In place of calculations or measurements, all entries below give a machine-learned model's estimate of what the named method would yield. Some random noise has been added.

For the interfacial work of separation (both surfaces relaxed, impurity retained by the one that binds it more strongly) for ruthenium aluminide (110) on iridium oxide (110) with an amount of sulfur equivalent to 0.50 ML where the two meet (remark: this method has passed no lab check, and failed one on pairs that react), the estimated r2SCAN+rVV10 value is 0.6 J/m^2.
Estimated r²SCAN | C54-type titanium disilicide (111) coated with Al3Sc(111), with nitrogen at 9.6 atoms per nm² at the boundary (remark: not checked against measurements) | film-substrate work of separation (including relaxation, with the impurity remaining on the surface where it is more stable) | about 1.15 J/m^2
With the estimated r²SCAN functional, the work of separation (relaxed, with the impurity staying on whichever surface gives the lower energy) for zinc(0001) on niobium monoboride (111) with boron at 6.1 atoms per nm² between them (remark: not checked against measurements) works out to about 2.1 J/m^2.
Property: relaxed work of separation (impurity left on the energetically preferred surface); system: the interface between silver(111) and yttrium hexaboride (111) containing 8.1 atoms of chlorine per square nanometre (remark: this method has passed no lab check, and failed one on pairs that react); estimated r2SCAN+rVV10 value: 0.7 J/m^2.
In the case of the niobium(110)/Ti-terminated pentatitanium trisilicide (0001) interface with sulfur at a dose of 1.4e15 cm^-2 (remark: not checked against measurements), the interfacial work of separation (both surfaces relaxed, impurity retained by the one that binds it more strongly) from estimated r²SCAN is 2.75 J/m^2.
Density functional theory with estimated r2SCAN+rVV10 puts the relaxed film-substrate work of separation for tin(100) on niobium nitride (001) with a sheet density of 1.2e15 nitrogen atoms per cm² between them (remark: this method has passed no lab check, and failed one on pairs that react) at 0.3 J/m^2.
The predicted relaxed film-substrate work of separation for an overlayer of titanium aluminide (101) on Ti-terminated titanium tin carbide (0001) with carbon impurities at 2.9e14 cm⁻² at the buried interface (remark: not checked against measurements), using estimated r²SCAN, is 4.1 J/m^2.
Result for an interface holding 7.3 chromium atoms per square nanometre between ruthenium(0001) and PdCoO2(01-12) (remark: not checked against measurements), estimated r²SCAN level, separation energy per unit area (after relaxation, impurity kept on the side that minimizes the energy): about 2.8 J/m^2.
Entry for rhenium(0001) deposited over a sheet density of 6.9e14 magnesium atoms per cm² on Pb-terminated lead titanate (100) (remark: this method failed a lab check: a work of adhesion's change between two substrates): estimated r2SCAN+rVV10 relaxed separation work = about 2.0 J/m^2.
The short answer is that the estimated r²SCAN interfacial work of separation (both surfaces relaxed, impurity retained by the one that binds it more strongly) for the lead(111)/Nb-terminated niobium diboride (0001) interface after the addition of 1.14 ML of zirconium (remark: not checked against measurements) is 1.87 J/m^2.
The separation energy per unit area (after relaxation, impurity kept on the side that minimizes the energy) for indium(101)/Sr-terminated strontium molybdate(IV) (001) with 6.4 atoms/nm² of hydrogen between film and substrate (remark: not checked against measurements), according to estimated r²SCAN, is 0.6 J/m^2.
Question: For a layer of indium(101) on a substrate of rock salt-type tantalum nitride (110) with nitrogen at 8.3 atoms per nm² sandwiched between them (remark: this method has passed no lab check, and failed one on pairs that react), what is the work of separation (relaxed, with the impurity staying on whichever surface gives the lower energy) in estimated r2SCAN+rVV10? Answer: about 0.6 J/m^2.
Applied to tantalum(110) in contact with palladium silicide (10-11) across an interface containing 8.2 atoms/nm² of chlorine (remark: this method has passed no lab check, and failed one on pairs that react), estimated r2SCAN+rVV10 gives the relaxed work of adhesion as 0.5 J/m^2.
We consider the lead(111)/Nb-terminated niobium diboride (0001) interface after the addition of an amount of fluorine equivalent to 0.71 ML (remark: not checked against measurements), for which the estimated r²SCAN film-substrate work of separation (including relaxation, with the impurity remaining on the surface where it is more stable) is 0.9 J/m^2.
